# Properties predicted by machine learning for possibly hypothetical materials

ML-r²SCAN predicts that NbC/InAlAs2(110) has an interface energy of 0.92 J/m².
ML-r²SCAN predicts that CrB/CdSe(10-10) has an interface energy of 2.18 J/m².
ML-r²SCAN predicts that ReO3/Cd2SeTe(110) has an interface energy of -0.09 J/m².
ML-r²SCAN predicts that Pt7Cu/AlP(110) has an interface energy of -0.84 J/m².
ML-r²SCAN predicts that Nb5Si3 on AlAs(110) has an interface energy of 1.48 J/m².
ML-r²SCAN gives WB2/InP(110) an interface energy of 1.72 J/m².
ML-r²SCAN gives Ti2Ga on InAs(110) an interface energy of 0.32 J/m².
ML-r²SCAN predicts that YAg/GaAs(001) has an interface energy of -1.43 J/m².
ML-r²SCAN predicts that LaZn5/ZnO(000-1) has an interface energy of -1.03 J/m².
ML-r²SCAN gives Ti3Pt5/Si(110) an interface energy of 0.28 J/m².
ML-r²SCAN gives NbPt2/β-Ga2O3(-201) an interface energy of 1.41 J/m².
ML-r²SCAN gives Cr3Ga/Ga2AsP(001) an interface energy of 1.58 J/m².
ML-r²SCAN gives ZrAg/CdTe(110) an interface energy of -0.02 J/m².
ML-r²SCAN gives Mg2Er on Ge(001) an interface energy of -1.00 J/m².
ML-r²SCAN predicts that Ni4B3/AlN(10-10) has an interface energy of 2.17 J/m².
ML-r²SCAN predicts that YSi/InAlP2(001) has an interface energy of -0.57 J/m².